Estimates, from a fitted model

# ML-estimated energy gap [electron volts]; ML-estimated heat conductivity [W/(m K)]
SrMn(SiS3)2: 3.05 1.3
K2PdSe7S3: 1.64 0.9
Eu2H3I: 2.03 2.5
Fe9Cu9Se16: 0.13 5.6
CsCdI3: 3.25 0.34
Cd0.5Ni0.5O: 2.20 9
rubidium rhenium hydride (Rb2ReH9): 5.51 1.6
Cu1.97Zn0.98Sn0.054Ge0.036Si0.93Se4: 1.96 2.0
KPrSn0.04Ge0.96Se4: 2.25 0.9
gallium scandium selenide (Ga0.22Sc1.78Se3) (P61, hexagonal): 1.31 1.4
Tl3Bi2AsSe6: 0.32 0.53
M'-TmTaO4: 5.09 3.1
zinc calcium nitride (Zn1.2Ca1.8N2): 1.65 5.3
potassium barium tantalum oxide (KBa2Ta3O10): 3.67 1.9
CeZn3N3: 1.46 4.8
K2AsH5O6 (P21/c): 5.28 1.0
calcium gallium oxide (Ca0.94Ga0.06O): 6.64 11
Na6SeI4: 3.74 0.9
rubidium strontium aluminum fluoride (Rb3Sr3Al5F24): 10.72 1.6
In3AgSb2Se2: 0.34 1.6
tin lead bromide (Sn0.9Pb0.1Br2): 3.14 0.54
Nb2GeTe4: 0.23 1.4
tantalum silver selenide (TaAg3Se4): 2.26 1.0
Al2Cu0.9Zn0.1O4 (Fd-3m): 2.82 9